Estimates from a network trained on simulations for possibly hypothetical materials (not first-principles results)

- monoclinic TiNa₄Ge₂S₆ (No. 5): ML-r2SCAN r2SCAN-BTE orientationally averaged lattice thermal conductivity at room temperature in the isotopically pure limit 1.1 W m-1 K-1
- orthorhombic Al₂CdTe₄ (No. 31): ML-r2SCAN r2SCAN-BTE orientationally averaged lattice thermal conductivity at room temperature in the isotopically pure limit 3.2 W m-1 K-1
- monoclinic GeAs₄CN₂O₇ (No. 12), evaluated at temperature T = 300 K: ML-r2SCAN kL (no isotope scattering) 2.6 W m-1 K-1
- rhombohedral WSnMgBaO₆ (No. 160), evaluated at temperature T = 300 K: ML-r2SCAN kL (no isotope scattering) 2.1 W m-1 K-1
- rhombohedral BiTlLiRb (No. 160), evaluated at temperature T = 300 K: ML-r2SCAN+rVV10 kL (no isotope scattering) 1.0 W m-1 K-1
- Hf15WO32 (P1), at 300 K: ML-r2SCAN kL (no isotope scattering) 8 W m-1 K-1
- monoclinic Ag₃P₁₁ (No. 8), temperature: 300: ML-r2SCAN+rVV10 r2SCAN-BTE orientationally averaged lattice thermal conductivity at room temperature in the isotopically pure limit 2.1 W m-1 K-1
- monoclinic TiMnGd₂O₆ (No. 14), evaluated at temperature T = 300 K: ML-r2SCAN+U kL (no isotope scattering) 4 W m-1 K-1
- monoclinic Ca₄SrSe₅ (No. 12), evaluated at temperature T = 300 K: ML-r2SCAN+rVV10 kL (no isotope scattering) 9 W m-1 K-1
- YAlSe3 (P21/c), temperature: 300: ML-r2SCAN+rVV10 r2SCAN-BTE orientationally averaged lattice thermal conductivity at room temperature in the isotopically pure limit 1.0 W m-1 K-1
- hexagonal WSeS (No. 194): ML-r2SCAN+rVV10 r2SCAN-BTE orientationally averaged lattice thermal conductivity at room temperature in the isotopically pure limit 79 W m-1 K-1
- tetragonal Au₂SrSe₂ (No. 141), evaluated at temperature T = 300 K: ML-r2SCAN+rVV10 kL (no isotope scattering) 1.1 W m-1 K-1
- Er2HfS5 (Pbam), temperature: 300: ML-r2SCAN+rVV10 r2SCAN-BTE orientationally averaged lattice thermal conductivity at room temperature in the isotopically pure limit 4 W m-1 K-1
- trigonal AlSiP (No. 156), evaluated at temperature T = 300 K: ML-r2SCAN kL (no isotope scattering) 91 W m-1 K-1
- rhombohedral PaRbSb₂ (No. 166), evaluated at temperature T = 300 K: ML-r2SCAN+rVV10 kL (no isotope scattering) 2.9 W m-1 K-1
- monoclinic GaMgCsSe₃ (No. 4), temperature: 300: ML-r2SCAN r2SCAN-BTE orientationally averaged lattice thermal conductivity at room temperature in the isotopically pure limit 0.9 W m-1 K-1